| crystal | symmetry | case | method | remark | result |
|---|---|---|---|---|---|
| tetragonal In2 Si1 Te1 | I-42d, #122 | Zn at the In position (ZnIn) | ML-r2SCAN+rVV10 with HSE06 band edges | further charges may be stable | (-1/0) CTL above the VBM 0.03 eV |
| Ga0.0625In0.9375As/Ga0.625In0.375As heterostructure on InAs(001) | - | - | ML-HSE06 + spin-orbit coupling | this method failed a lab check | valence-band edge of In0.9375Ga0.0625As above that of In0.375Ga0.625As -0.20 eV |
| monoclinic F2 La2 S4 | C2/m, #12 | - | ML-r2SCANh | - | static k value 10.9 |
| rhombohedral N3 Te8(10-11) surface | R-3, #148 | - | ML-r2SCAN+rVV10 | - | surface energy 0.24 J/m2 |
| In0.125Al0.25Ga0.625Sb/zinc telluride heterostructure on InAs(001) | - | - | ML-HSE06 + spin-orbit coupling | this method failed a lab check | conduction-band edge of ZnTe above that of In0.125Al0.25Ga0.625Sb 0.41 eV |
| hexagonal Zr2Ge (zirconium germanide) | P63/mmc, #194 | (21-30)-oriented surface | ML-r2SCAN+rVV10 | - | E_vac − EF 3.80 eV |
| tetragonal TlAgMg2S4 (thallium silver magnesium sulfide) | I-42m, #121 | Se at the S position (SeS), growth conditions giving the lowest defect formation energy | ML-r2SCAN with HSE06 band edges | further charges may be stable | defect formation energy E^f for a mid-gap Fermi level 0.44 eV |
| Tl2CeSe3 | P21/m | - | ML-G0W0 with spin-orbit coupling | - | predicted bandgap 1.31 eV |
| MgY2O4 | Pnma | (001) surface | an ML model of the study of adsorption in HSE06+D4 (starting from r2SCAN's structures) | - | E_ads of CO (HSE06+D4) -0.52 eV |
| MnGa(001)/Bi4Se3(0001) interface | - | - | ML-r2SCAN+rVV10 | this method failed a lab check | work of interfacial separation 1.79 J/m2 |
| SrNdAlGeO6 | P21/m | Ge on Al's site | ML-r2SCAN with HSE06 band edges | further charges may be stable; 4f levels left out | (0/+1) CTL above the VBM 4.89 eV |
| amorphous Ti90Hf10 oxide | - | - | ML-r2SCAN meta-GGA | a learned potential made the glass | static dielectric constant ε0 30.7 |
| N | Cmc21 | - | ML-HSEsol | without LO-TO splitting | highest optical phonon frequency at Γ 2530 cm⁻¹ |
| amorphous (ZnO)0.773(Al2O3)0.153(In2O3)0.074 | - | - | ML-r2SCAN meta-GGA | a learned potential made the glass | static dielectric constant ε0 11.7 |
| tin(100)/single-layer palladium disulfide junction | - | - | ML-r2SCAN+rVV10 | - | rigid work of separation 0.44 J/m2 |
| monoclinic CuPt2S4 (copper platinum sulfide) | P2/m, #10 | (001)-oriented surface | ML-r2SCAN meta-GGA | - | meta-GGA (r2SCAN) adsorption energy for *C 3.82 eV |
| Zr2Ga2Ni2S | P-4 | (201) surface | ML-RPBE | - | nitrogen adsorption energy calculated with the RPBE functional -1.06 eV |
| tetragonal Fe5GaAl4 intermetallic | P4/mmm, #123 | (102)-oriented surface | ML-RPBE | - | chlorine adsorption energy calculated with the RPBE functional -1.09 eV |
| tetragonal Li2Pt intermetallic | I4/mmm, #139 | - | ML-r2SCAN meta-GGA | - | predicted bandgap 0.00 eV |
| hexagonal Os3Mg2 intermetallic | P63/mmc, #194 | - | ML-r2SCAN meta-GGA | - | predicted bandgap 0.00 eV |
| cubic vanadium | P4132, #213 | Sn in dilute solid solution | ML-r2SCAN meta-GGA | - | heat of solution ΔH_sol from the pure element -0.48 eV |
| orthorhombic manganese(II) sulfite | Pnma, #62 | - | ML-r2SCAN+U+rVV10 | - | predicted bandgap 4.29 eV |
| tetragonal ScCuAs2 (scandium copper arsenide) | P4/nmm, #129 | (001)-oriented surface | ML-r2SCAN+rVV10 | - | surface energy 1.19 J/m2 |
| cubic Pd3Pb2Te2 (palladium lead telluride) | I213, #199 | (310)-oriented surface | ML-r2SCAN meta-GGA | - | surface energy 0.52 J/m2 |